Crystal; Space group; System; Method; Remark; Result
largely disordered LaRe/a-HfO2, with 2 O/nm² at the interface; -; -; ML-r2SCAN; "a learned potential made the glass; this method failed a lab check"; effective gate work function φm,eff 3.31 eV
CsLiTlSb; R3m; (11-20) surface; ML-r2SCAN+rVV10; -; surface energy γ 0.38 J/m2
PtRh2; Cmme; (001) surface; ML-r2SCAN; -; work function 5.18 eV
In0.3125Al0.6875As0.375Sb0.625–Al0.3125Ga0.6875Sb heterointerface, (110) orientation, at the in-plane lattice constant of Ge; -; -; ML-HSE06 with spin–orbit coupling; this method failed a lab check; Ev(first layer) - Ev(second layer) -0.37 eV